crystal	space group	functional	transverse elastic wave velocity vt [km s⁻¹]
La3Bi2Te3P	C2	ML-r2SCAN+rVV10	1.97